Properties predicted by machine learning for real and hypothetical materials:

Within ML-DFT (r2SCAN), Tl₂PO₃ in Pbca, no. 61 (remark: without LO-TO splitting) is found to have a highest Γ-point phonon frequency of 1109 cm⁻¹.